Estimated by a model fitted to DFT

Ru<sub>2</sub>B<sub>3</sub>(10-10) grown on PdTe(10-10) by estimated r2SCAN+rVV10 => interface separation energy 1.8 J/m2
Ti<sub>5</sub>Si<sub>4</sub>(001) grown on Nb<sub>3</sub>Si<sub>2</sub>(100) by estimated r2SCAN+rVV10 => interface separation energy 4.6 J/m2
Fm-3m Co(111) on P42/mnm MoO2(100) by estimated r2SCAN+rVV10 => interface separation energy 1.9 J/m2
Pm-3m FeNi3(100) on Fm-3m LaTe(100) by estimated r2SCAN+rVV10 => interface separation energy 2.2 J/m2
V<sub>8</sub>N(100) grown on RuAs<sub>2</sub>(101) by estimated r2SCAN+rVV10 (remark: this method failed a lab check: work of separation) => interface separation energy 4.3 J/m2
Ru(0001) grown on Bi<sub>2</sub>Al<sub>4</sub>O<sub>9</sub>(010) by estimated r2SCAN+rVV10 (remark: this method failed a lab check: work of separation) => interface separation energy 0.7 J/m2
B<sub>6</sub>O(0001) grown on YNiSb(100) by estimated r2SCAN+rVV10 => interface separation energy 2.5 J/m2
V<sub>3</sub>Sb(111) grown on Ho(0001) by estimated r2SCAN+rVV10 => interface separation energy 3.3 J/m2
P-62m TaN(11-20) on Fm-3m Ir(110) by estimated r2SCAN+rVV10 => interface separation energy 3 J/m2
P4/nmm ZrSiSe(001) on C2/m CoGe(100) by estimated r2SCAN+rVV10 => interface separation energy 0.8 J/m2
Pm-3m ScPt3(111) on I-42d SiO2(101) by estimated r2SCAN+rVV10 (remark: this method failed a lab check: work of separation) => interface separation energy 2.3 J/m2
Al(001)–PtCoO<sub>2</sub>(11−20) (delafossite structure) interface by estimated r2SCAN+rVV10 (remark: this method has passed no lab check, and failed one on pairs that react) => work of interfacial separation per unit area 3.3 J/m2